Sr2Ta2O7 in P21 by ML-r²SCAN+rVV10 => total magnetic moment per atom 0.000 Bohr magnetons per atom
In23MoAs7W24Se in Cm, no. 8 by ML-r²SCAN+rVV10 => total magnetic moment per atom 0.000 Bohr magnetons per atom
RbMnCl3 in Pm-3m by ML-r²SCAN+U => total magnetic moment per atom 0.000 Bohr magnetons per atom
CdZnOS in P63mc by ML-DFT (r2SCAN) => total magnetic moment per atom 0.000 Bohr magnetons per atom
Cu5Ni3Ce2 in Ibam, no. 72 by ML-DFT (r2SCAN) => total magnetic moment per atom 0.002 Bohr magnetons per atom
NiBaF4 in Cmc21, no. 36 by ML-r²SCAN+U => total magnetic moment per atom 0.000 Bohr magnetons per atom
TaMn7As4Pd8Au4 in P-43m, no. 215 by ML-DFT (r2SCAN) => total magnetic moment per atom 1.152 Bohr magnetons per atom
WPdSe3 in P312, no. 149 by ML-r²SCAN+rVV10 => total magnetic moment per atom 0.000 Bohr magnetons per atom
CoErTeSe6 in P312, no. 149 by ML-DFT (r2SCAN) (remark: 4f moments left out) => total magnetic moment per atom 0.000 Bohr magnetons per atom
Er2Ho4Se2Cl3O in Cmmm, no. 65 by ML-r²SCAN+rVV10 (remark: 4f moments left out) => total magnetic moment per atom 0.000 Bohr magnetons per atom
Nb2F13 in P-1, no. 2 by ML-r²SCAN+rVV10 => total magnetic moment per atom 0.067 Bohr magnetons per atom
CoSc15Ge32 in Cm, no. 8 by ML-DFT (r2SCAN) => total magnetic moment per atom 0.001 Bohr magnetons per atom
Cu7Ta2Mg7 in Fmm2, no. 42 by ML-DFT (r2SCAN) => total magnetic moment per atom 0.000 Bohr magnetons per atom
H18C8N3Cl5O2 in P212121, no. 19 by ML-r²SCAN+rVV10 => total magnetic moment per atom 0.001 Bohr magnetons per atom
Cs3GdHf2O4N2 in C2/m by ML-DFT (r2SCAN) => total magnetic moment per atom 0.013 Bohr magnetons per atom
NaAgN2O4 in Fdd2, no. 43 by ML-DFT (r2SCAN) => total magnetic moment per atom 0.000 Bohr magnetons per atom